Al3Cu3Ni3Ru2Sc in #12 by ML-r²SCAN => formation energy -0.4 eV/atom
Ca2InLa6Ru3 in #1 by ML-r²SCAN => formation energy -0.3 eV/atom
Y3Cu16Sb10As6Pt in R3m by ML-r²SCAN => formation energy -0.3 eV/atom
GeNaTe2 in #13 by ML-r2SCAN+rVV10 => formation energy -0.5 eV/atom